Formula & Space group & Case & Theory & Remark & Result \\
\hline
trigonal HfS$_{2}$ (0001)/tetragonal ZrO$_{2}$ (100), coincidence cell 2 & - & - & ML-r2SCAN+rVV10 & this method failed a lab check & work of separation per unit area 0.5 J/m² \\
Ti2SiPd & Fm-3m & (110) surface & ML-DFT (r2SCAN) & - & work function 4.1 eV \\
CsIn$_{4}$As$_{3}$S$_{2}$ & P$\bar{4}$m2, #115 & - & ML-r2SCAN and r2SCAN+rVV10 & - & high-frequency relative permittivity 8 \\
lithium gallium disulfide & I$\bar{4}$2d, #122 & (110) slab & ML-DFT (r2SCAN) & - & IP 6.6 eV \\
amorphous SiO2/HfO2 with an oxide layer of 75% Na and 25% In & - & - & ML-DFT (r2SCAN) & a learned potential made the glass; this method failed a lab check; the HfO2 is largely crystalline & threshold voltage shift ΔV$_{th}$ -1.33 V \\
Ba$_{6}$Au$_{5}$Ge & Cmmm, #65 & - & ML-DFT (r2SCAN) & - & formation energy from the elements -0.7 eV/atom \\
Sc$_{3}$PtSe & Imma, #74 & (101) slab & ML-DFT (r2SCAN) & - & specific surface energy 1.0 J/m² \\
Ge$_{3}$F$_{10}$ & P1, #1 & - & ML-DD-r2SCANH & - & predicted band gap E$_{g}$ 8.5 eV \\
Li$_{5}$ScCl$_{8}$ & Cmmm, #65 & (131) slab & ML-r2SCAN+D4 & - & IP 7.6 eV \\
Fe$_{2}$Al$_{2}$Si$_{3}$ & C2/m, #12 & - & ML-DFT (r2SCAN) & - & G-modulus 91 GPa \\
Sc$_{9}$MgIn$_{2}$ & P4/mmm, #123 & In diffusing interstitially, path: the easiest & ML-r2SCAN on a learned potential's paths & - & activation barrier for hopping 0.8 eV \\
Bi$_{3}$Se$_{2}$S$_{2}$ & C2/m, #12 & (001) slab & ML-DFT (PBEsol) & - & work function 4.2 eV \\
a-Al$_{2}$O$_{3}$ with a Cr$_{3}$Ti overlayer & - & - & ML-DFT (r2SCAN) & a learned potential made the glass; this method failed a lab check & gate electrode EWF 3.9 eV \\
γ-AgI (110) covered by cubic Sc$_{2}$O$_{3}$ (100) & - & - & ML-r2SCAN+rVV10 with HSE06 band edges & - & valence-band offset (film minus the substrate) -1.7 eV \\
a-SiO$_{2}$ with a NbV overlayer & - & - & ML-DFT (r2SCAN) & a learned potential made the glass; this method failed a lab check & gate electrode EWF 3.9 eV \\
CoO4Ta & I4_1md & - & ML-r2SCAN+U & without LO-TO splitting & highest phonon wavenumber at q = 0 (without LO–TO splitting) 869 cm^-1 \\